Neural-network predictions for possibly hypothetical materials:

| Compound | Space group | Case | Functional | Remark | Acceptor level (0/-) above Ev [eV] |
|---|---|---|---|---|---|
| cubic Cs2LiScF6 | Fm-3m, #225 | vacant fluorine site (VF) | ML-DD-RSH-CAM | further charges may be stable | 9.34 |
| orthorhombic W2O3(PO4)2 | Pnma, #62 | niobium replacing tungsten (NbW) | ML-HSE06 | further charges may be stable | 1.57 |
| orthorhombic TiSn3O8 | Cmmm, #65 | tin antisite on the oxygen site (SnO) | ML-r²SCAN with HSE06 band edges | further charges may be stable | 3.17 |
| rhombohedral Ba2Zr7O16 | R-3, #148 | tantalum replacing zirconium (TaZr) | ML-r²SCAN with HSE06 band edges | further charges may be stable | 5.00 |
| trigonal Te | P3_121, #152 | hydrogen in an interstitial position (H(i)) | ML-HSE06 | further charges may be stable | 0.51 |
| PbS | Fm-3m | Pb vacancy | ML-HSE06 | further charges may be stable | 0.02 |
| cubic InP | F-43m, #216 | carbon replacing phosphorus (CP) | ML-r2SCAN | further charges may be stable | 0.04 |
| InPO4 | Cmcm | N on O's site | ML-HSE06 | further charges may be stable | 2.22 |
| tetragonal CdZnGe2P4 | I-4, #82 | gallium replacing zinc (GaZn) | ML-r²SCAN with HSE06 band edges | further charges may be stable | 1.80 |
| monoclinic Zn2Ge2AsP3 | C2, #5 | indium replacing zinc (InZn) | ML-DD-RSH-CAM | further charges may be stable | 1.86 |
| Cu2ZnSiTe3S | Cm | N on S's site | ML-r²SCAN with HSE06 band edges | further charges may be stable | 0.02 |
| HgZn7Se8 | F-43m | Li on Hg's site | ML-HSE06 | further charges may be stable | 0.06 |
| C4H6AgSe3 | I-42d | Se vacancy | ML-r²SCAN+rVV10 with HSE06 band edges | further charges may be stable | 2.14 |
| Ga4P3N | I-4m2 | interstitial N | ML-HSE06 | further charges may be stable | 0.97 |
| cubic Ag3NbS4 | P-43m, #215 | niobium antisite on the silver site (NbAg) | ML-r²SCAN with HSE06 band edges | further charges may be stable | 2.28 |
| rhombohedral Sr7Hf(BO3)6 | R-3, #148 | vacant boron site (VB) | ML-r²SCAN with HSE06 band edges | further charges may be stable | 2.35 |
| rhombohedral BiI3 | R-3, #148 | zirconium replacing bismuth (ZrBi) | ML-r²SCAN+rVV10 with HSE06 band edges | further charges may be stable | 2.56 |
| orthorhombic Mg2SnGeN4 | Pmn2_1, #31 | aluminum replacing tin (AlSn) | ML-HSE06 | further charges may be stable | 0.70 |
| rhombohedral Ga6Ge5 | R-3c, #167 | vacant gallium site (VGa) | ML-r²SCAN with HSE06 band edges | further charges may be stable | 0.01 |
| rhombohedral CsCrTe2 | R3m, #160 | phosphorus replacing chromium (PCr) | ML-r²SCAN+rVV10 with HSE06 band edges | further charges may be stable | 0.85 |
| monoclinic AgBO2 | Cc, #9 | silicon replacing boron (SiB) | ML-r²SCAN with HSE06 band edges | further charges may be stable | 1.09 |
| BPO4 | I-4 | Si on B's site | ML-r²SCAN with HSE06 band edges | further charges may be stable | 7.12 |
| orthorhombic MgAl2O4 | Pnma, #62 | nitrogen replacing oxygen (NO) | ML-HSE06 | further charges may be stable | 1.85 |
| GaPO4 | P3121 | N on O's site | ML-r²SCAN with HSE06 band edges | further charges may be stable | 3.40 |
| monoclinic Cu2HfTe3 | C2/m, #12 | hydrogen in an interstitial position (H(i)) | ML-DD-RSH-CAM | further charges may be stable | 0.14 |
| hexagonal TlCl3 | P6_3/m, #176 | interstitial thallium (Tl(i)) | ML-DD-RSH-CAM | further charges may be stable | 3.82 |
| rhombohedral Sr3WO6 | R-3, #148 | nitrogen replacing oxygen (NO) | ML-r²SCAN with HSE06 band edges | further charges may be stable | 1.94 |
| monoclinic CaAgYSe3 | P2_1/m, #11 | vacant silver site (VAg) | ML-DD-RSH-CAM | further charges may be stable | 0.03 |
| orthorhombic EuSc2Se4 | Pnma, #62 | vacant selenium site (VSe) | ML-HSE06 | further charges may be stable | 1.36 |
| monoclinic Cs3Y(PO4)2 | P2_1, #4 | zirconium replacing yttrium (ZrY) | ML-DD-RSH-CAM | further charges may be stable | 8.19 |
| tetragonal InGaP2 | I-42d, #122 | copper replacing gallium (CuGa) | ML-HSE06 | further charges may be stable | 0.26 |
| tetragonal Zr3GeO8 | I-42m, #121 | gallium replacing zirconium (GaZr) | ML-r²SCAN with HSE06 band edges | further charges may be stable | 0.91 |